Surrogate-model predictions

θ-Al2O3 (space group C2/m), Sr on Al's site next to Zn on Al's site / ML-estimated HSE / binding energy (positive if they attract) (Sr_Al(+1) + Zn_Al(0) → Sr_Al–Zn_Al(+1)): 0.65 eV
wurtzite GaN (space group P63mc), Hf on Ga's site next to interstitial Cl / estimated HSE / binding energy (positive if they attract) (between neutral defects): 1.62 eV
BN (space group F-43m), Mg on B's site next to Zr on B's site / surrogate HSE / binding energy (positive if they attract) (Mg_B(-1) + Zr_B(0) → Mg_B–Zr_B(-1)): 0.38 eV
4H-carborundum, interstitial O atom next to Si-site Ag / surrogate HSE / binding energy (positive if they attract) (Ag_Si(0) + O_i(+1) → Ag_Si–O_i(+1)): 1.19 eV
monoclinic zirconium(IV) oxide (space group P21/c, no. 14), Zr-site Sc next to Zr-site Ba / ML-HSE / binding energy (positive if they attract) (Ba_Zr(+1) + Sc_Zr(-1) → Ba_Zr–Sc_Zr(0)): 0.92 eV
monoclinic hafnium(IV) oxide, interstitial K atom next to Hf-site Sn / estimated HSE / binding energy (positive if they attract) (between neutral defects): 1.27 eV
InP (indium monophosphide), P vacancy next to In-site Sb / estimated HSE / binding energy (positive if they attract) (Fermi level at the conduction band's bottom): 1.25 eV
beta-trisilicon tetranitride, Si-site Cd next to Si-site Ca / surrogate HSE / binding energy (positive if they attract) (between neutral defects): 1.3 eV
2H-moly disulfide (space group P63/mmc, no. 194), interstitial Na atom next to Mo-site Re / estimated HSE / binding energy (positive if they attract) (Re_Mo(0) + Na_i(+1) → Re_Mo–Na_i(+1)): -0.1 eV
alpha-quartz silicon(IV) oxide, interstitial C atom next to Si-site Zr / ML-HSE / binding energy (positive if they attract) (Zr_Si(0) + C_i(-2) → Zr_Si–C_i(-2)): 1.37 eV
Si (elemental silicon), interstitial N atom next to a Mg substitutional / ML-predicted HSE / binding energy (positive if they attract) (between neutral defects): 1.96 eV
Ge (germanium), Zn substitutional next to a Si substitutional / ML-predicted HSE / binding energy (positive if they attract) (Si_Ge(0) + Zn_Ge(-2) → Si_Ge–Zn_Ge(-2)): -0.05 eV
HfZrO4 (space group Pc), Ga on Zr's site next to Si on Hf's site, an ordered alloy / ML-estimated HSE / binding energy (positive if they attract) (between neutral defects): 0.77 eV
bixbyite In2O3 (space group Ia-3), Sc on In's site next to interstitial Cr / surrogate HSE / binding energy (positive if they attract) (between neutral defects): 0.21 eV
alpha-tin(II) oxide, O vacancy next to Sn-site Li / ML-HSE / binding energy (positive if they attract) (between neutral defects): 0.58 eV
InGaZnO4 (indium gallium zinc oxide) (space group P2/m, no. 10), Zn-site Mn next to In-site Mg, ordered alloy phase / estimated HSE / binding energy (positive if they attract) (Mg_In(0) + Mn_Zn(+2) → Mg_In–Mn_Zn(+2)): 0.57 eV
AlN (aluminium nitride), Al-site Zn next to Al-site Lu / ML-estimated HSE / binding energy (positive if they attract) (Lu_Al(0) + Zn_Al(-1) → Lu_Al–Zn_Al(-1)): 0.05 eV
tungstenite (tungsten(IV) sulfide) (space group P63/mmc, no. 194), W-site Ti next to W-site Mo / ML-HSE / binding energy (positive if they attract) (Fermi level at the valence band's top): -0.13 eV
C (carbon) (space group Fd-3m, no. 227), Si substitutional next to a Hf substitutional / ML-predicted HSE / binding energy (positive if they attract) (Fermi level at the valence band's top): -0.69 eV
rutile tin(IV) oxide (space group P42/mnm, no. 136), Sn-site Na next to Sn-site Mg / estimated HSE / binding energy (positive if they attract) (Fermi level at the conduction band's bottom): -2.11 eV
cubic yttrium sesquioxide (space group Ia-3, no. 206), interstitial Be atom next to O-site N / surrogate HSE / binding energy (positive if they attract) (N_O(-1) + Be_i(0) → N_O–Be_i(-1)): 0.38 eV
ZrSiO4 (zirconium(IV) silicate) (space group I41/amd, no. 141), interstitial K atom next to Si-site Sb / surrogate HSE / binding energy (positive if they attract) (Sb_Si(+1) + K_i(+1) → Sb_Si–K_i(+2)): -0.24 eV
β-Ga2O3 (space group C2/m), Ta on Ga's site next to interstitial Li / ML-predicted HSE / binding energy (positive if they attract) (between neutral defects): 0.12 eV